Estimates, from a fitted model

# ML-estimated lattice thermal conductivity [W/(m K)]; ML-estimated Debye temperature θ_D [K]; ML-estimated bulk modulus [GPa]; ML-estimated atomic volume Ω [Å³]; ML-estimated fusion temperature [K]
Re0.95Ce0.05TeS [F-43m], 9.4 240 80 21.7 1638
Ba0.29Eu0.71Ge3Pt, 2.32 250 89 20.6 1342
Mg5Al2P6, 3.62 440 65 19.92 1547
Li2Lu2SiS6, 1.81 290 51 20.1 1483
Nb0.833Rh0.017CoSb, 4.21 370 148 17.78 1630
Ca0.98Os0.04Fe3.96Sb12.08, 1.60 290 90 22.4 1123
PrTm3S6, 2.60 280 78 22.8 1894
CsBiO2, 0.90 150 24.2 23.7 1023